Task: estimate the ML-r2SCAN result for a W3Mn electrode on hafnium oxide, with 4.5 interfacial O atoms per nm² (remark: a learned potential made the glass).
Answer: unrelaxed work of adhesion 3.13 J m⁻²

Q: What does ML-r²SCAN+rVV10 with HSE06 band edges give for single-layer hafnium diselenide/indium (101) (remark: this method failed a lab check)?
A: The electron Schottky barrier is 0.18 eV.

Q: What does an ML model of the study of adsorption in HSE06 (starting from r²SCAN+rVV10's structures) give for the (10-10) facet of KGeSb (P63mc)?
A: The ΔE_ads(CO) at the HSE06 level is -0.27 eV.

Task: estimate the ML-HSE06 with spin–orbit coupling result for the In0.1875Ga0.8125As/In0.5Ga0.5As heterojunction, coherently strained to (001)-oriented InP (remark: this method failed a lab check).
Answer: conduction band offset of the second layer with respect to the first layer -0.07 eV